Machine-learning estimates, not calculations

[estimated r2SCAN+rVV10] IrO₂(100) [P4₂/mnm]/PbSe(110) [Fm3̄m] (remark: this method failed a lab check: work of separation): interfacial work of separation = 1.85 J m⁻²
[estimated r2SCAN+rVV10] P4/mmm MnPt(001) on R3m InSe(0001) (remark: this method failed a lab check: work of separation): interfacial work of separation = 1.3 J m⁻²
[estimated r2SCAN+rVV10] AlTi₄N₃(0001) [P6₃/mmc]/ThTe(110) [Pm3̄m]: interfacial work of separation = 2.71 J m⁻²
[estimated r2SCAN+rVV10] TiSi₂(001) [Fddd]/Fe(111) [Im3̄m]: interfacial work of separation = 4.28 J m⁻²
[estimated r2SCAN+rVV10] P63/mcm Ti5Si3(0001) on Cmc21 K2S3(110) (remark: this method failed a lab check: work of separation): interfacial work of separation = 3 J m⁻²
[estimated r2SCAN+rVV10] Mo₂C(101) [Pbcn]/YB₄(100) [P4/mbm]: interfacial work of separation = 3.76 J m⁻²
[estimated r2SCAN+rVV10] P63/mmc NbSe2(0001) on F-43m InAs(110) (remark: this method failed a lab check: work of separation): interfacial work of separation = 0.38 J m⁻²
[estimated r2SCAN+rVV10] BaMoO₄(001) [I4₁/a]/BaTiO₃(100) [Amm2]: interfacial work of separation = 1.18 J m⁻²